In place of calculations or measurements, all entries below give a machine-learned model's estimate of what the named method would yield. Some random noise has been added.

Surrogate r2SCAN+rVV10 relaxed work of separation (impurity left on the energetically preferred surface) for an overlayer of Co (0001) on YOF (0001) with chromium at a dose of 8.1e14 cm^-2 at the buried interface (remark: this method failed a lab check: a work of adhesion's change between two substrates): 1.08 J m-2.
Surrogate r2SCAN puts the relaxed separation energy per unit area for the Cr (110)/Ta$_2$C (01-11) stack with 3.4 atoms of boron per square nanometre between the layers (remark: not checked against measurements) at about 4.6 J m-2.
The surrogate r2SCAN+rVV10 data give the interfacial work of separation for CuZn (110) in contact with Ni$_2$B (101) across an interface containing 12.6 chlorine atoms per square nanometre (remark: this method has passed no lab check, and failed one on pairs that react) as 1.8 J m-2.
Entry for W (110) bonded to ZrN (001) with fluorine at an areal density of 4.8 nm^-2 in between (remark: not checked against measurements): surrogate r2SCAN relaxed work of separation (cost per unit area of detaching the film, with the impurity on the more favourable face) = 0.4 J m-2.
Surrogate r2SCAN+rVV10 | the Fe (110)/Sn-terminated Zr$_2$SnC (0001) junction incorporating an amount of hydrogen equivalent to 0.46 ML (remark: this method has passed no lab check, and failed one on pairs that react) | relaxed interfacial work of separation | 2.44 J m-2
Surrogate r2SCAN predicts the film-substrate work of separation (including relaxation, with the impurity remaining on the surface where it is more stable) for RuAl (110) on SrHfO$_3$ (001) with an amount of sulfur equivalent to 0.12 ML between them (remark: not checked against measurements) to be 0.53 J m-2.
Property: interfacial work of separation (both surfaces relaxed, impurity retained by the one that binds it more strongly); system: Pd (111) deposited over 13.5 atoms of hydrogen per square nanometre on polar orthorhombic hafnia-structured ZrO$_2$ (110) (remark: this method failed a lab check: a work of adhesion's change between two substrates); surrogate r2SCAN+rVV10 value: about 1.25 J m-2.
Method: surrogate r2SCAN; property: relaxed work of adhesion; structure: the Pb (001)/WSi$_2$ (110) junction incorporating boron at 9.2 atoms per nm² (remark: not checked against measurements); value: 0.9 J m-2.
Q: What is the surrogate r2SCAN+rVV10 impurity-modified work of separation for an interface holding 0.95 ML of oxygen between Ag (111) and Mo-terminated Mo$_3$Si (001) (remark: this method has passed no lab check, and failed one on pairs that react)? A: 0.9 J m-2.
